{"compound": "Cr1 Fe1 Sc1 Y1", "space_group": "F222", "method": "ML-DFT-r2SCAN", "bare plasma frequency ω_pl [eV]": 2.0}
{"compound": "AuSb gate electrode on a-ZrO₂", "method": "ML-DFT-r2SCAN", "remark": "a learned potential made the glass; this method failed a lab check", "EWF [eV]": 4.6}